Formula, Symmetry, Functional, Universal elastic anisotropy index
LaY3Co4Si4, P4mm, ML-r2SCAN, 1.03
Y2AgAu3Al4, Amm2, ML-r2SCAN, 0.40
Mg-Ir-Ag compound Mg4Ir2Ag, R-3m, ML-r2SCAN, 0.41
Ti-Ag-Sn compound Ti3Ag8Sn4, P63mc, ML-r2SCAN, 0.42
Ca5Se4O, I4/mmm, ML-r2SCAN+rVV10, 0.36
manganese carbide MnC3, P21/m, ML-r2SCAN, 2.19
Ca-Y-Ir compound Ca3YIr4, P4/mmm, ML-r2SCAN, 0.272
LuSn4HgPdPt, Cmmm, ML-r2SCAN, 1.06
Y-Ni-V compound Y3NiV2, P4/mmm, ML-r2SCAN, 0.157
Na3La(BO3)2, P21/c, ML-r2SCAN, 1.42
SrAg2In2, I4/mmm, ML-r2SCAN, 0.89
manganese iridium silicide Mn3IrSi, P1, ML-r2SCAN, 0.60